These notes report only estimates from a machine-learned model of what the named methods would give, not calculations or measurements. Some random noise has been added.

For the incremental binding energy (separate cluster and interstitial minus the combined complex, all neutral) for the Co interstitial trapped by the BV cluster in germanium, the ML-HSE06 value is about 4.0 eV.
[ML-HSE06] The pair dissociation energy (energy needed to split the neutral pair into isolated neutral defects) for one Zr atom in an interstitial position adjacent to the Mg-on-Si substitution in SiGe, ordered as zinc blende (the real alloy is random) is 2.6 eV.
We report the ML-HSE06 vacancy-dopant cluster binding energy (amount by which the neutral cluster lies below all its isolated neutral parts) for a cluster of two N and two Mg substituted next to a vacancy in silicon as 6.81 eV.
Evaluating the work of separation after relaxation for an interface holding C at 0.50 monolayer coverage between Sn(100) and ZrO2(110) (polar orthorhombic hafnia structure) (remark: this method failed a lab check: a work of adhesion's change between two substrates) with ML-r2SCAN+rVV10 gives about 0.58 J/m².
Result for H on the O sublattice as a nearest neighbour of a single Sc interstitial in Ga2O3 (C2/m), ML-HSE06 level, neutral binding energy (referenced to the two isolated neutral defects, positive if pairing is favoured): 0.3 eV.
Modelling a cluster of four B substituted next to a vacancy in silicon with the vanadium interstitial attached (remark: all defects neutral) with ML-HSE06, one finds that the interstitial trapping energy is 2.8 eV.
As for the In(101)/corundum-type Al2O3(0001) junction incorporating O at an areal density of 7.7 nm^-2 (remark: this method failed a lab check: a work of adhesion's change between two substrates), the work of separation with ML-r2SCAN+rVV10 comes out at 2.0 J/m2.
Applied to a complex of a single C atom replacing O and the Be vacancy at nearest-neighbour separation in BeO (P63mc), ML-HSE06 gives the pair binding energy (neutral charge states, negative if unbound) as about 4.61 eV.
The table lists the ML-HSE06 neutral-pair binding energy (positive when the pair is more stable than its separate neutral parts) for substitutional Ru in the first coordination shell of a substitutional Mo atom in Si as about 1.3 eV.
For a defect pair in zinc-blende GaSb with substitutional Ta on the Ga site next to the C interstitial, the pair stabilization energy (energy saved by combining two neutral defects into a neutral complex) at the ML-HSE06 level of theory is 2.8 eV.
Q: What is the ML-r2SCAN best-site segregation energy for one B atom in place of a host Si atom at the interface of Hf on Si(001) (remark: an idealized interface)? A: -1.05 eV.
The ML-HSE06 prediction for the association energy (energy released on pairing, with all species neutral) of the O monovacancy next to As occupying one Sn site in litharge-type SnO is 1.1 eV.
The ML-HSE06 value of the interstitial trapping energy (energy before capture minus energy after, neutral charge states throughout) for the defect in Si (Fd-3m) made by adding a single Zn interstitial to the vacancy-dopant cluster Se4V is 0.7 eV.
For substitutional Sb at the Si(110) face beneath a layer of Er3Si5 (AlB2 type with ordered vacancies) (remark: an idealized interface), the interface segregation energy (lowest-energy interface site minus semiconductor bulk site) at the ML-r2SCAN level of theory is -1.26 eV.
As for the Mo_i defect held at the Ga3V cluster in Ge, the sequential binding energy (energy with which the preformed neutral cluster holds one further neutral interstitial) with ML-HSE06 comes out at 2.5 eV.
The ML-HSE06 value of the neutral complex binding energy for a defect pair in bulk 2H-WS2 with a single Co atom replacing W next to the Ta_i defect is about 4.8 eV.
